A fitted model's guesses for possibly hypothetical materials (not calculations):

Formula & Space group & System & Method & Remark & Result \\
\hline
monolayer antimonene supported on Ag(111) & - & - & ML-r²SCAN+rVV10 with HSE06 band edges & this method failed a lab check & n-SBH 0.59 eV \\
Pb dissolved in Rh at 800 K & - & - & ML-r²SCAN & - & segregation free energy at grain boundaries (ΔF_seg) -0.86 eV \\
CoSn(10-10) [P6/mmm]/CaGeN2(001) [I-42d] & - & - & ML-r²SCAN+rVV10 with HSE06 band edges & this method failed a lab check & n-SBH 2.44 eV \\
MgIrCuZn & Pmmm & (112) surface & ML-r²SCAN & - & γ_surf 1.52 J m-2 \\
Re(0001) on Sn-ended CaSnO3(010) (orthorhombic perovskite structure) & - & - & ML-r²SCAN+rVV10 & this method failed a lab check & reversible work per unit area to separate the interface into two free surfaces 2.51 J m-2 \\
TiAlMo2RuPt12 & Fm-3m, #225 & - & ML-r²SCAN & - & unscreened plasma frequency 3.03 eV \\
Sr2Pd2Ge & Fdd2, #43 & - & ML-r²SCAN & - & estimated E_gap 0.00 eV \\
Si0.71Sc0.15Ta0.14OxNy glass (N/(N+O) = 0.09) & - & - & ML-r²SCAN & a learned potential made the glass & formation energy per atom -2.81 eV per atom \\
FeGa2Sn & Pnma, #62 & - & ML-r²SCAN & - & estimated E_gap 0.00 eV \\
Ra3Zr2Al15Au & I4/m, #87 & - & ML-r²SCAN & - & compression modulus 63 GPa \\
Am2Ti2O7 & Fd-3m, #227 & - & ML-r²SCAN & - & estimated E_gap 0.18 eV \\
ω-Ti & - & Mg as a dilute alloying solute & ML-r²SCAN & - & enthalpy of solution from the pure element 0.72 eV \\